# Values estimated by a neural network for materials that may not exist (not calculations)

an ML model of a learned potential run on a-Si0.24Se0.76 finished: dens. = 3.32 g/cm^3
ML-r2SCAN+U run on Cd2Ga3CrO8 (#166) finished: bulk modulus K = 181 GPa
ML-HSE06 + spin-orbit coupling run on In0.1875Al0.125Ga0.6875As/Al0.9375Ga0.0625As0.6875Sb0.3125 heterostructure (substrate: GaAs(001)) (remark: this method failed a lab check) finished: band offset CBM(Al0.9375Ga0.0625As0.6875Sb0.3125) − CBM(In0.1875Al0.125Ga0.6875As) = 0.14 eV
ML-r2SCAN+U run on Mg8Ni3Zn2O13(100) slab (#1) finished: surface formation energy = 1.06 J/m2
ML-r2SCAN with HSE06's shift run on a-In0.61B0.26Ti0.13O1.565 (remark: a learned potential made the glass; this method failed a lab check) finished: predicted E_g (Tauc) = 3.34 eV
ML-r2SCAN+rVV10 with HSE06 band edges run on In8As7P (#216), vanadium-on-In substitution (remark: further charges may be stable) finished: (1+/0) thermodynamic transition level above the valence band edge = 0.01 eV
ML-r²SCAN run on Sr2TiWN4 (#99) finished: orientation-averaged linear expansion coefficient α(300 K) = 7.4 ppm/°C
ML-HSE06 + spin-orbit coupling run on In0.375Ga0.625As0.8125Sb0.1875/InAlP (In content 87.5%) heterostructure (substrate: GaAs0.875P0.125(110)) (remark: this method failed a lab check) finished: band offset VBM(In0.375Ga0.625As0.8125Sb0.1875) − VBM(In0.875Al0.125P) = 0.85 eV
ML-r²SCAN run on Al2IrO6 (#162) finished: free-carrier plasma frequency = 1.16 eV
ML-r²SCAN run on bcc wolfram, dilute Mo dopant finished: solution energy relative to the elemental solute = -0.11 eV
ML-r2SCAN+U run on BaYPuO6 (#163) finished: predicted energy gap = 2.21 eV
ML-r2SCAN+rVV10 run on Cu3Au(111)/N-terminated antiperovskite-type Ti3AlN(111) interface (remark: this method failed a lab check) finished: separation work = 2.83 J/m2
ML-r2SCAN+rVV10 with HSE06 band edges run on single-layer Sb2Te3/ZrN(100) (remark: this method failed a lab check) finished: φ_Bn = -0.44 eV
ML-r2SCAN on a learned potential's paths run on Ti7Pt3 (#12), Ti_i diffusion, path: the easiest finished: E_mig = 0.32 eV
ML-r²SCAN run on ScB3(001) slab (#51) finished: surface formation energy = 2.34 J/m2
ML-r2SCAN+rVV10 run on a-Zr0.65Ga0.19W0.16O2.065 (remark: a learned potential made the glass) finished: E_form = -3.09 eV per atom
ML-r2SCAN+rVV10 run on amorphous Co66Hf34 oxide (remark: a learned potential made the glass) finished: Young's modulus = 121 GPa
ML-r2SCAN+rVV10, averaged at 300 K run on potassium hexafluoroplumbate(IV) (#6) finished: direction-averaged hole mass = 13.1 mₑ
ML-r2SCAN+rVV10 run on KBaInP2 (#57) finished: formation energy from the elements = -0.82 eV per atom
ML-HSE run on In2SbP(101) slab (#122), from the bulk band edges finished: ionization energy = 4.89 eV
ML-r²SCAN run on Pb3(IO3)2Cl4(100) slab (#15) finished: ionization energy = 7.18 eV
ML-r2SCAN+rVV10 run on single-layer PbI2/In(101) finished: unrelaxed work of adhesion = 0.26 J/m2
ML-HSE06 + spin-orbit coupling run on In0.1875Al0.8125As0.0625Sb0.9375/In0.625Al0.1875Ga0.1875As0.125Sb0.875 on AlAs0.1875Sb0.8125(110) (remark: this method failed a lab check) finished: band offset CBM(In0.625Al0.1875Ga0.1875As0.125Sb0.875) − CBM(In0.1875Al0.8125As0.0625Sb0.9375) = -0.38 eV
ML-r2SCAN+rVV10 run on AgMg2ScSe4 (#65) finished: rigidity modulus = 36.9 GPa